Task: estimate the ML-r²SCAN+U and HSE06 result for vanadium tungsten sulfide (V5W3S20) (P1).
Answer: static dielectric constant ε0 10

Task: estimate the ML-DFT-r2SCAN result for stetindite (cerium(IV) silicate) (evaluated at temperature T = 300 K).
Answer: lattice thermal conductivity κ_pure of isotopically pure material 12 W/m-K